Surrogate-model predictions for materials that may not exist (not first-principles results).

| Compound | Symmetry | Case | Theory | Remark | Result |
|---|---|---|---|---|---|
| Hf3CuAg6IrF24 | P21 | - | ML-r²SCAN | without LO-TO splitting | highest Γ-point phonon frequency 630 cm^-1 |
| R-3m NiCl2(0001) on P63mc GaN(11-20) | - | - | ML-r2SCAN+rVV10 with HSE06 band edges | - | barrier height for holes going from NiCl2 to GaN -1.84 eV |
| Sr2Pt6Ge | Fm-3m | - | ML-r²SCAN | - | bare plasma frequency ω_pl 3.32 eV |
| NiAs contact to 4H-SiC (0001) | - | - | ML-r²SCAN | - | interfacial energy γ 1.51 J m⁻² |
| Os (0001)/CaO (110) interface | - | - | ML-r2SCAN+rVV10 | this method failed a lab check | work of separation W_sep 1.70 J m⁻² |
| AgGa5Se8 | P-42m | - | ML-r2SCAN+rVV10 | - | isotopically pure average lattice thermal conductivity at room temperature (r2SCAN, BTE) 2.85 W/(m K) |
| YCuBC | P4/nmm | - | ML-r²SCAN | - | bare plasma frequency ω_pl 4.66 eV |
| C14H26N4 | P-1 | (001) slab, from the bulk band edges | ML-r²SCAN | - | valence band maximum below the vacuum level 4.04 eV |
| Zn6In2O | Fm-3m | zinc vacancy (Va_Zn) diffusion, path: the easiest | ML-r2SCAN on a learned potential's paths | - | migration energy 0.24 eV |
| monolayer WSe2/TaSe2 | - | - | ML-r2SCAN+rVV10 | - | rigid work of separation 0.32 J m⁻² |
| YCu2 contact to α-Ga2O3 (0001) | - | - | ML-r2SCAN with HSE06 band edges | this method failed a lab check | electron injection barrier 0.08 eV |
| Zr5Si3 (0001) [P63/mcm]/BPO4 (100) [I-4] stack | - | - | ML-r2SCAN+rVV10 with HSE06 band edges | this method failed a lab check | electron injection barrier 2.83 eV |
| NaYSnS4 | P21 | - | ML-r²SCAN | without LO-TO splitting | highest Γ-point phonon frequency 373 cm^-1 |
| PdZrF8 | P21/c | - | ML-r2SCAN+rVV10 | - | m_h* 12.3 m_0 |
| Li4AlNi3B4 | R3m | - | ML-r²SCAN | - | enthalpy of formation -0.25 eV/atom |
| Hf2BN | R-3m | single Hf ↔ B site swap, charge: 0 | ML-r²SCAN | - | formation energy of a close antisite pair 8.88 eV |